Approximate values: calculated results with some random noise added.

This section concerns BaTiO3/PbSnO3 (substrate: PbSnO3(001)), whose valence-band offset (BaTiO3 minus PbSnO3) in approximate dielectric-dependent hybrid + SOC is 0.02 eV.
The value we adopt for the approximate HSE06 + SOC valence-band offset (ZnS0.875Se0.125 minus ZnS) of ZnSSe (Se content 12.5%)/ZnS (substrate: ZnS(001)) is 0.45 eV.
The approximate HSE06 + SOC number for the valence-band offset (In0.4375Ga0.5625As0.375Sb0.625 minus In0.8125Al0.1875As) of In0.4375Ga0.5625As0.375Sb0.625/InAlAs (In content 81.25%) (substrate: GaSb(001)) is 0.5 eV.
If approximate HSE06 + SOC is used for ZnCdS (Zn content 12.5%)/CdSe (substrate: InP(001)), the resulting valence-band offset (Zn0.125Cd0.875S minus CdSe) is -0.50 eV.
With approximate HSE06 + SOC, the valence-band offset (Al0.3125Ga0.6875As0.75Sb0.25 minus In0.625Ga0.375As) for Al0.3125Ga0.6875As0.75Sb0.25/InGaAs (In content 62.5%) (substrate: InP(001)) is -0.11 eV.
With the approximate HSE06 + SOC functional, the valence-band offset (In0.1875Al0.8125Sb minus AlSb) for InAlSb (In content 18.75%)/AlSb (substrate: In0.125Ga0.875Sb(001)) works out to -0.05 eV.
We report the approximate HSE06 + SOC valence-band offset (In0.375Ga0.625P minus Al0.9375Ga0.0625As) for InGaP (In content 37.5%)/AlGaAs (Al content 93.75%) (substrate: GaAs(001)) as 0.27 eV.
Next is SiGe (Ge content 78.125%)/SiGe (Ge content 59.375%) (substrate: Si(001)), where approximate HSE06 + SOC puts the valence-band offset (Si0.21875Ge0.78125 minus Si0.40625Ge0.59375) at 0.1 eV.
Within the approximate dielectric-dependent hybrid + SOC approximation, the valence-band offset (BaZrO3 minus BaZr0.5Ti0.5O3) for BaZrO3/BaZr0.5Ti0.5O3 on BaZrO3(001) takes the value -0.4 eV.
The valence-band offset (AlSb minus InP0.625Sb0.375) obtained with approximate HSE06 + SOC for AlSb/InPSb (Sb content 37.5%) (substrate: InP0.375Sb0.625(110)) is 0.0 eV.
